Estimates, from a fitted model

For each compound: ML-estimated E_g [electron volts]; ML-estimated thermal conductivity λ [W/(cm K)]; ML-estimated bulk modulus B [GPa]
RbP0.5N0.5O3 4.2 0.011 20
Na$_2$GeSe$_3$ 2.4 0.010 23
GdBTeO2 2.6 0.035 44
LuSTbO2 4.3 0.061 130
Cd$_4$As$_2$F$_3$ 1.4 0.016 63
TlCd$_3$Sb$_2$Br$_3$ [#57] 1.8 0.0061 25
Tl6I4O 2.0 0.0033 17
Sb1.5Bi0.5Se3 0.9 0.0065 35